Neural-network predictions for real and hypothetical materials (not first-principles results).

ML-r²SCAN predicts that the Th_Sb + Sb_Th antisite pair in GdThSb2 in R-3m (charge: 0) has a formation energy of a close antisite pair of 4.9 eV.
ML-r²SCAN gives the Ni_Sn + Sn_Ni antisite pair in Ni2AgSn4 in R-3m (charge: 0) a formation energy of a close antisite pair of 2.1 eV.
ML-r²SCAN gives the Ag_Nb + Nb_Ag antisite pair in Ag2NbF6 in P-31m (charge: 0) a formation energy of a close antisite pair of 2.6 eV.
ML-r²SCAN predicts that Al and La on each other's sites in La6Al2N in Fm-3m (charge: 0) has a formation energy of a close antisite pair of 2.1 eV.
ML-r²SCAN+U gives V/Cs site exchange in Cs2V2O5 in C2/m (charge: 0) a formation energy of a close antisite pair of 4.7 eV.
ML-r²SCAN gives Ho and In on each other's sites in HoIn7O12 in I212121 (charge: 0) a formation energy of a close antisite pair of 0.1 eV.
ML-r²SCAN+rVV10 gives At and Ba on each other's sites in Ba4TeSeAt2 in P2/m (charge: 0) a formation energy of a close antisite pair of 3.8 eV.
ML-r²SCAN gives Al and Pd on each other's sites in Al9Fe3Pd2 in Cmcm (charge: 0) a formation energy of a close antisite pair of 1.1 eV.
ML-r²SCAN predicts that Au and Cr on each other's sites in AuCrTe4 in P2/m (charge: 0) has a formation energy of a close antisite pair of 1.1 eV.
ML-r²SCAN+rVV10 predicts that the La_In + In_La antisite pair in Ca2LaInSe5 in Cmc21 (charge: 0) has a formation energy of a close antisite pair of 1.4 eV.
ML-r²SCAN predicts that the Ge_Ir + Ir_Ge antisite pair in Y2SnGe7Ir2 in Cmce (charge: 0) has a formation energy of a close antisite pair of 1.5 eV.
ML-r²SCAN gives the Ti_Si + Si_Ti antisite pair in Ti3SiO8 in P3221 (charge: 0) a formation energy of a close antisite pair of 0.3 eV.
ML-r²SCAN predicts that the Mg_Pt + Pt_Mg antisite pair in Pr24Mg7Pt in P4/mmm (charge: 0) has a formation energy of a close antisite pair of 0.3 eV.
ML-r²SCAN gives the Hf_Zr + Zr_Hf antisite pair in ZrHf2 in Fd-3m (charge: 0) a formation energy of a close antisite pair of 0.2 eV.
ML-r²SCAN predicts that the Ni_La + La_Ni antisite pair in SrLa3Ni8 in R3m (charge: 0) has a formation energy of a close antisite pair of 2.0 eV.
ML-r²SCAN predicts that Hf and Ga on each other's sites in Hf2V3Ga in R-3m (charge: 0) has a formation energy of a close antisite pair of 1.4 eV.
ML-r²SCAN+rVV10 gives the Sn_Al + Al_Sn antisite pair in CuSnAl in P213 (charge: 0) a formation energy of a close antisite pair of 0.5 eV.
ML-r²SCAN gives Si and Mn on each other's sites in Tb2YMn3Si3 in P4/nmm (charge: 0) a formation energy of a close antisite pair of 2.1 eV.
ML-r²SCAN gives the Ni_Pd + Pd_Ni antisite pair in NiPd3 in I4/mmm (charge: 0) a formation energy of a close antisite pair of 0.1 eV.
ML-r²SCAN gives C and Be on each other's sites in BeCN2 in Cmc21 (charge: 0) a formation energy of a close antisite pair of 3.7 eV.
ML-r²SCAN predicts that the Mn_Sc + Sc_Mn antisite pair in LiMnSc4Cl8 in Cm (charge: 0) has a formation energy of a close antisite pair of 0.9 eV.
ML-r²SCAN gives As and S on each other's sites in CrAsS3 in Pnma (charge: 0) a formation energy of a close antisite pair of 2.1 eV.
ML-r²SCAN predicts that Ga and Si on each other's sites in Th2Ga18Si3Pt6 in Immm (charge: 0) has a formation energy of a close antisite pair of 0.1 eV.
ML-r²SCAN predicts that the P_S + S_P antisite pair in CuPS3 in P42/mnm (charge: 0) has a formation energy of a close antisite pair of 3.5 eV.